Rough figures, taken from calculations and perturbed at random

## hexagonal La2O3, N on the O sublattice directly beside Sr at a site normally held by La
approximate HSE06 results
remark: N_O–Sr_La(+6) may not be converged; the host may rearrange around N_O(+7); N_O(+7) may not be converged
binding energy for N_O(+7) + Sr_La(-1) → N_O–Sr_La(+6): 1.07 eV

## wurtzite GaN (space group P63mc), Cd on the Ga sublattice directly beside Si occupying one Ga site
approximate HSE06 results
binding energy (positive if they attract) (Cd_Ga(0) + Si_Ga(+1) → Cd_Ga–Si_Ga(+1)): -0.08 eV

## HfZrO4 (space group Pc), complex of one Mg atom in place of a host Hf atom and Al on the Hf sublattice at nearest-neighbour separation, an ordered alloy
approximate HSE06 results
remark: the host may rearrange around Al_Hf–Mg_Hf(+1); a lower state of Al_Hf–Mg_Hf(+1) may be missing; the host may rearrange around Al_Hf(+1); the host may rearrange around Mg_Hf(+1); a lower state of Mg_Hf(+1) may be missing
equilibrium binding energy at the host's own trapped hole's level: 1 eV

## monoclinic HfO2, nearest-neighbor pair of interstitial N and Sn substituting for Hf
approximate HSE06 results
remark: N_i can rearrange into a lower defect
binding energy with pair and constituents neutral: -0.02 eV